formula	space group	theory	isochoric specific heat at 298 K [J/(g K)]
SnIrO₄	No. 14	ML-r²SCAN	0.292
TaCu₃Po₄	No. 215	ML-r²SCAN	0.165
Bi2AlAs3	I-4m2	ML-r2SCAN+rVV10	0.214
Y₃FeO₆	No. 36	ML-r2SCAN+U	0.473
CdBeO₂	No. 173	ML-r²SCAN	0.454
HfTi5Ge5	C2/m	ML-r²SCAN	0.326
CaSnTe₂	No. 129	ML-r2SCAN+rVV10	0.235
MnZrO₃	No. 62	ML-r²SCAN	0.512
Ti₃MoSe₈	No. 28	ML-r2SCAN+rVV10	0.319
CdGaAsSe	P3m1	ML-r²SCAN	0.282
BaAg2O2	I41/amd	ML-r²SCAN	0.290
Na₃GaCl₆	No. 14	ML-r2SCAN+rVV10	0.678